Estimated by a model fitted to DFT

## monoclinic HfO2, W on Hf's site next to interstitial C
surrogate HSE06 results
remark: shallow levels aren't counted
-3/-4 level relative to the VBM: 5.29 eV

## 4H-SiC, complex of Sn substituting for Si and a C_i interstitial
ML-estimated HSE06 results
remark: shallow levels aren't counted
(+1/0) level measured from the valence band maximum: 1.65 eV